Sn1 Te3 Zr1 [Pnma], Te vacancy
functional: ML-HSE06
remark: further charges may be stable
transition level ε(0/1−) measured from the VBM: 0.4 eV

BaPa2N4 [Fd-3m], Ba on Pa's site
functional: ML-r²SCAN with HSE06 band edges
remark: further charges may be stable
transition level ε(0/1−) measured from the VBM: 0.5 eV

Ga2MoO6 [C2], Ga on Mo's site
functional: ML-r²SCAN with HSE06 band edges
remark: further charges may be stable
transition level ε(0/1−) measured from the VBM: 2.2 eV

Lu1 N1 [Fm3̄m], As at the N position
functional: ML-DD-RSH-CAM
remark: further charges may be stable
transition level ε(0/1−) measured from the VBM: 1.5 eV